Machine-learning estimates for possibly hypothetical materials.

rhombohedral TiZrSc₃N₅ (space group #160) by ML-r2SCAN+rVV10 → rigidity modulus 181 GPa
tetragonal AuAgY₆ (space group #107) by ML-DFT (r2SCAN) → rigidity modulus 26.4 GPa
monoclinic C₇H₅CdN₄S (space group #14) by ML-r2SCAN+rVV10 → rigidity modulus 6.0 GPa
Ba3CuTi2O8 (space group C2/m) by ML-DFT (r2SCAN) → rigidity modulus 38.1 GPa
orthorhombic Nb₁₂Ge₈TeN₇ (space group #44) by ML-DFT (PBEsol) → rigidity modulus 84 GPa
orthorhombic SnInAg₆ (space group #25) by ML-DFT (r2SCAN) → rigidity modulus 24.9 GPa
tetragonal Ge₈Ta (space group #139) by ML-DFT (r2SCAN) → rigidity modulus 54 GPa
monoclinic MnAsS₃ (space group #12) by ML-r2SCAN+rVV10 → rigidity modulus 17.7 GPa